These calculated values have been blurred a little, so none is exact

1. zircon-type ZrSiO₄, N–N defect pair (N_O–N_O): approximate HSE (remark: N_O–N_O(+4) may not be converged; the host may rearrange around N_O–N_O(+4)) complex binding energy (positive = bound) for N_O²⁺ + N_O²⁺ ⇌ (N_O-N_O)⁴⁺ 3.23 eV
2. hexagonal La₂O₃ (P3̄m1), Zr–Hf defect pair (Zr_La–Hf_La): approximate HSE (remark: a level of Hf_La(0) may be missing; a level of Zr_La(0) may be missing) complex binding energy (positive = bound) for neutral pair from neutral constituents 0.77 eV